# Estimates from a network trained on simulations (not calculations)

We ran ML-HSE06 on InSbO4 in C2 and found that its ε_inf is 3.96. When a (111)-oriented surface of Dy3Ti3Al2Cr4Co7 in Cmmm, No. 65 is calculated with ML-r²SCAN, the work function φ is 3.62 eV. We ran ML-r²SCAN on Sr7Y2Al8Zn35Co15 in P4/mmm, No. 123 and found that its predicted energy band gap is 0.00 eV. When Cs3Sc(VO4)2 in P-3, No. 147 is calculated with ML-r²SCAN, the effective mass of electrons is 2.47 m0. We ran ML-r²SCAN+rVV10 on 2L-MgIn2Se4 (remark: this method failed a lab check) and found that its work of adhesion is 0.256 J/m². When Bi7Sb7Rh3 in P-6m2 is calculated with ML-r²SCAN+rVV10, the B_0 is 75 GPa. When a Pd(Al) center in aluminum phosphide in F-43m, No. 216 is calculated with an ML model of the study of a defect (r²SCAN, against HSE06's band edges) (remark: further charges may be stable), the formation energy of the defect with the Fermi level at mid-gap, under growth conditions that favour it is 2.53 eV. We ran ML-r²SCAN on TaMn2V2 in C2/m, No. 12 and found that its plasma frequency ω_p is 3.41 eV. We ran ML-HSE06 on the (110) surface of AuInAl4S8 in F-43m (from the bulk band edges) and found that its E_vac − E_VBM is 6.26 eV. We ran ML-r²SCAN on Zr3PdMo2B2CN3 in Amm2 and found that its B_0 is 273 GPa. We ran ML-r²SCAN, quasi-harmonic to first order on DyPSe2 in Pnma, No. 62 and found that its mean linear thermal expansion coefficient at 300 K from r2SCAN is 12.2 10⁻⁶/K. When K2CuVSe2S2 in P-1, No. 2 is calculated with ML-r²SCAN+rVV10 (remark: without LO-TO splitting), the highest optical phonon frequency at Γ is 474 cm⁻¹. We ran ML-r²SCAN on the ScIr/CdTe (001) contact and found that its interfacial energy is 0.47 J/m². When a film of BaCu2O2 (100) on orthorhombic SrZrO3 (010) is calculated with ML-r²SCAN+rVV10 with HSE06 band edges, the barrier height for holes going from BaCu2O2 to SrZrO3 is 1.54 eV. When a Li(i) center in AgZnInSe3 in Cm, No. 8 is calculated with ML-HSE06 (remark: further charges may be stable), the E(0/+1) - E_VBM is 0.94 eV. We ran ML-DD-RSH-CAM with spin-orbit coupling on Cs8In2O7 in P21/c and found that its predicted energy band gap is 4.87 eV. We ran ML-r²SCAN on Ba3Sc2MoO9 in P-3m1, No. 164 and found that its B_0 is 145 GPa. When a (11-21)-oriented surface of Li4O(O2) in P6_3mc, No. 186 is calculated with ML-r²SCAN, the E_vac − E_VBM is 3.36 eV. When LaHf2ZrN5 in Cmcm, No. 63 is calculated with ML-DD-r²SCANH with spin-orbit coupling, the predicted energy band gap is 1.00 eV. We ran ML-r²SCAN on a (211)-oriented surface of Sm2Cu2Cd in Im-3m, No. 229 and found that its work function φ is 3.20 eV. When Pnma Co2Si(001) on Pbca ZnSb(100) is calculated with ML-r²SCAN+rVV10 with HSE06 band edges (remark: this method failed a lab check), the electron barrier height is 0.58 eV. We ran ML-r²SCAN+rVV10 on K4BaI6 in R-3c and found that its shear modulus G is 6.4 GPa. When Sr3Sc3Ni2Sn in Immm, No. 71 is calculated with ML-r²SCAN, the B_0 is 39.7 GPa. When BaMoS3 in Cm, No. 8 is calculated with ML-HSE06, the ε_inf is 9.2.